Within ML-r2SCAN, orthorhombic Er4O4S3 in Amm2 is found to have a hole mass of 0.8 m_0.
Within ML-r2SCAN, monoclinic HfSnF6 in C2/m is found to have a hole mass of 1.3 m_0.
Within ML-r2SCAN, monoclinic AgCuF3 in C2/c is found to have a hole mass of 8 m_0.
AlSO4·H2O in C2/c was studied in ML-r2SCAN, where its hole mass equals 4 m_0.
tetragonal SrY3HfN5 in P4/nmm was studied in ML-r2SCAN, where its hole mass equals 0.7 m_0.
rhombohedral FrK2Cu3P2 in R-3m was studied in ML-r2SCAN+rVV10, where its hole mass equals 0.9 m_0.
tetragonal Al2SiO5 in I4_1/amd was studied in ML-r2SCAN, where its hole mass equals 2.4 m_0.
orthorhombic KPtO2 in Cmcm was studied in ML-r2SCAN, where its hole mass equals 1.4 m_0.
triclinic Tl2U3TaO12 in P-1 was studied in ML-r2SCAN+U, where its hole mass equals 18 m_0.
orthorhombic CaMn3(N2O7)2 in Fmmm was studied in ML-r2SCAN+U, where its hole mass equals 2.4 m_0.
CsInGa2Cl8 in Pbca was studied in ML-r2SCAN+rVV10, where its hole mass equals 7 m_0.
monoclinic CsMgBr3·6H2O in C2/c was studied in ML-r2SCAN, where its hole mass equals 8 m_0.
Na5TbMo4O16 in I41/a was studied in ML-r2SCAN, where its hole mass equals 13 m_0.
monoclinic Bi16TeW7O48 in C2/m was studied in ML-r2SCAN, where its hole mass equals 4 m_0.
K2BaBe2H8 in R-3m was studied in ML-r2SCAN, where its hole mass equals 2.2 m_0.
Within ML-r2SCAN+rVV10, orthorhombic YCdScTe4 in Imma is found to have a hole mass of 0.5 m_0.
Within ML-r2SCAN, Ca3Cu2O4F2 in I4/mmm is found to have a hole mass of 0.5 m_0.
Within ML-r2SCAN+rVV10, monoclinic FrNa2AuS2 in C2/m is found to have a hole mass of 1.6 m_0.
monoclinic Sr2CoTeO6 in C2/c was studied in ML-r2SCAN+U, where its hole mass equals 4 m_0.
orthorhombic Zn2Ac2S5 in Cmce was studied in ML-r2SCAN+rVV10, where its hole mass equals 0.8 m_0.
orthorhombic Swarts reagent (SbF3) in Pnma was studied in ML-r2SCAN+rVV10, where its hole mass equals 3.0 m_0.
triclinic Tl2PtAs4Se8 in P-1 was studied in ML-r2SCAN, where its hole mass equals 1.4 m_0.
Within ML-r2SCAN, monoclinic Rb3Ce2Nb4TlO16 in P2_1/m is found to have a hole mass of 11 m_0.
monoclinic SrZn(SO3)2 in P2_1/c was studied in ML-r2SCAN, where its hole mass equals 7 m_0.
Within ML-r2SCAN, monoclinic CaZrSi6O15·2H2O in C2/m is found to have a hole mass of 8 m_0.
RbLaO3 in Pm-3m was studied in ML-r2SCAN, where its hole mass equals 1.9 m_0.
hexagonal K3YbSi2O7 in P6_3/mcm was studied in ML-r2SCAN, where its hole mass equals 8 m_0.
monoclinic V2AsP3O12 in C2/c was studied in ML-r2SCAN, where its hole mass equals 12 m_0.
Within ML-r2SCAN+rVV10, orthorhombic Cs2HgSnS4 in Pbca is found to have a hole mass of 3 m_0.
YScTiO5 in Pbam was studied in ML-r2SCAN, where its hole mass equals 2.7 m_0.
Within ML-r2SCAN, NdNbS4 in I41/acd is found to have a hole mass of 1.5 m_0.
Within ML-r2SCAN+rVV10, monoclinic C19H14Cl2O3 in P2_1 is found to have a hole mass of 10 m_0.